# Predictions of a model fitted to DFT for materials that may not exist

We ran ML-DD-RSH-CAM on a Cs-on-O substitution in cubic dysprosium oxide (Ia-3) (remark: further charges may be stable; 4f levels left out) and found that its (+/0) charge transition level above the VBM is 5.36 eV.
We ran ML-r2SCAN+rVV10 with HSE06 band edges on BaF2 (110)/Ho2O3 (110), lattice match 2 (remark: 4f levels left out) and found that its band offset VBM(film) − VBM(substrate) is -3.12 eV.
We ran ML-r2SCAN with HSE06 band edges on a Nb-on-Li antisite in triclinic Li4 Nb1 O5 Rb1 (P-1) (growth conditions most conducive to defect formation) (remark: further charges may be stable) and found that its formation energy (EF = Eg/2) is 2.42 eV.
When Os (0001) on orthorhombic perovskite-structured SrHfO3 (001) is calculated with ML-r2SCAN+rVV10 with HSE06 band edges, the n-type barrier height is 2.25 eV.
We ran ML-r2SCAN+rVV10 on Hf(0001) on In2O3(0001) (corundum structure) (remark: this method failed a lab check) and found that its interface separation energy is 3.70 J m⁻².
We ran ML-r²SCAN on Si0.85Al0.15O1.22N0.47 glass (remark: a learned potential made the glass) and found that its εs is 5.56.
When an In-on-Ag antisite in tetragonal Ag1 As1 Ga1 In9 Se10 (I-4m2) (growth conditions most conducive to defect formation) is calculated with ML-r2SCAN+rVV10 with HSE06 band edges (remark: further charges may be stable), the formation energy (EF = Eg/2) is -0.23 eV.
We ran ML-r2SCAN+rVV10 with HSE06 band edges on Cd (0001) on orthorhombic perovskite-structured NaTaO3 (010) and found that its n-type barrier height is 0.46 eV.
When the Ag (111)/Ag2BaGeS4 (100) contact, lattice match 2 is calculated with ML-r2SCAN+rVV10 with HSE06 band edges (remark: this method failed a lab check), the n-type barrier height is 0.99 eV.
When rhombohedral Lu1 O6 Tm3 (R3) is calculated with ML-DD-RSH-CAM (remark: 4f levels left out), the predicted VBM–CBM gap is 7.43 eV.
We ran ML-r2SCAN+rVV10 on orthorhombic Mo1 Ni1 O3 (Imma) and found that its predicted VBM–CBM gap is 0.00 eV.
When the interface of β-Ga2O3 with β-(Al0.125Ga0.875)2O3, coherently strained to (001)-oriented β-Al1.5Ga0.5O3 is calculated with an ML model of a dielectric-dependent hybrid + SOC (remark: this method failed a lab check), the band offset CBM(second layer) − CBM(first layer) is 0.22 eV.
We ran ML-r²SCAN on a (101)-oriented surface of tetragonal Co1 La2 O4 (I4/mmm) and found that its r²SCAN adsorption energy of CO is -1.06 eV.
When Sn on Se's site in AgGa2AsSe2 (I-4m2) (in the growth that favours it most) is calculated with ML-r2SCAN+rVV10 with HSE06 band edges (remark: further charges may be stable), the formation energy (EF = Eg/2) is 1.47 eV.
When orthorhombic Al1 Mg2 Ni7 (Cmmm) is calculated with ML-r²SCAN, the predicted VBM–CBM gap is 0.00 eV.
When Ba48H52 glass (at.%, 1.760 g/cm3) is calculated with ML-r²SCAN (remark: a learned potential made the glass), the εs is 12.8.
We ran ML-r²SCAN on orthorhombic Dy3 Ga5 Mg6 Ni2 Y1 (Immm) (remark: 4f levels left out) and found that its predicted VBM–CBM gap is 0.00 eV.
We ran ML-r²SCAN on a largely disordered Pb3Ti/a-Al2O3 gate stack, with 7 interfacial O atoms per nm² (remark: a learned potential made the glass) and found that its unrelaxed interfacial separation energy per unit area is 2.58 J m⁻².
We ran ML-r2SCAN+rVV10 with HSE06 band edges on PbZrO3 (011)/ZnO (10-10) and found that its band offset VBM(film) − VBM(substrate) is 0.34 eV.
When the (001) surface of CsK3Cd2Sn2 (Pm) is calculated with ML-r²SCAN, the E_vac − E_VBM is 1.82 eV.
When the interface of β-Al0.75In0.5Ga0.75O3 with β-Al1.25In0.5Ga0.25O3, coherently strained to (−201)-oriented β-Al0.75Ga1.25O3 is calculated with an ML model of a dielectric-dependent hybrid + SOC (remark: this method failed a lab check), the band offset VBM(first layer) − VBM(second layer) is 0.20 eV.
When a neutral F vacancy defect in orthorhombic F2 Fr1 O2 P1 (Pnma) (F-rich limit) is calculated with ML-r²SCAN, the formation energy E_f is 5.63 eV.
We ran ML-r²SCAN on monoclinic B2 F1 Gd1 O4 (P2_1/c) and found that its ΔEf is -3.18 eV per atom.
We ran ML-r2SCAN+rVV10 on tetragonal potassium chlorite (P4_2/ncm) and found that its electron effective mass m* is 1.07 mₑ.